Output of a DFT surrogate for materials that may not exist (not calculations)

ordered SrPr₃Al₁.₅Ga₀.₅As₂ (I4/mmm) by ML-DFT-r2SCAN => width of hyperbolic range 0.001 eV
Ta3Al4 (Immm) by ML-DFT-r2SCAN => plasmonic quality −ε1/ε2 at 633 nm 0.02